ML estimates (not calculations)

ML-r²SCAN+U, with HSE06's ε∞ gives CaKNa₂O₁₂P₃Zn₂ (C2/c) a static relative permittivity of 8.3. ML-DFT-r2SCAN gives K₂Mo₃O₁₂Th (C2/c) a static relative permittivity of 10.4.